Estimates from a network trained on simulations for known or invented materials (not simulated directly).

Task: estimate the ML-r2SCAN, quasi-harmonic to first order result for B1 O4 Sc1 Sr1 (space group Pnma).
Answer: direction-averaged linear expansion coefficient αL(300 K) computed with the r2SCAN functional 10.8 ppm/°C

Task: estimate the ML-r2SCAN+rVV10, quasi-harmonic to first order result for Cs2NaInSb2 (space group Cmce).
Answer: direction-averaged linear expansion coefficient αL(300 K) computed with the r2SCAN functional 23.9 ppm/°C

Task: estimate the ML-r2SCAN, quasi-harmonic to first order result for K2Sn2Te3 (space group P213).
Answer: direction-averaged linear expansion coefficient αL(300 K) computed with the r2SCAN functional 30.0 ppm/°C

Task: estimate the ML-r²SCAN result for Mo2 Zn12 Zr3 (space group P6/mmm).
Answer: mean linear CTE at 300 K 12.1 ppm/°C